AgGaTeSe (space group I212121, orthorhombic), S_{i} center by an ML model of the study of a defect (r²SCAN+rVV10, against HSE06's band edges) (remark: further charges may be stable) => E_f(defect) at EF = (EV + EC)/2 for the most favorable chemical potentials 1.6 eV
Zn2SnO4 (space group Imma, orthorhombic), S_{O} center by an ML model of the study of a defect (r²SCAN, against HSE06's band edges) (remark: further charges may be stable) => E_f(defect) at EF = (EV + EC)/2 for the most favorable chemical potentials 1.6 eV
CdZnSe2 (space group P-4m2, tetragonal), F_{Se} center, in the growth limit that most favours this defect by ML-r²SCAN with HSE06 band edges (remark: further charges may be stable) => formation energy for EF in the middle of the band gap 0.8 eV
BaCd2N2 (space group Pnma), interstitial N, in the growth that favours it most by ML-r²SCAN with HSE06 band edges (remark: further charges may be stable) => formation energy for EF in the middle of the band gap 2.2 eV